Surrogate-model predictions

formula & theory & W_sep [J m-2] \\
\hline
MgF2 (101)/BaGeO3 (001) stack & ML-r2SCAN+rVV10 & 1.03 \\
NbB (111)/Ti5Si3 (10-11) stack & ML-r2SCAN+rVV10 & 4.64 \\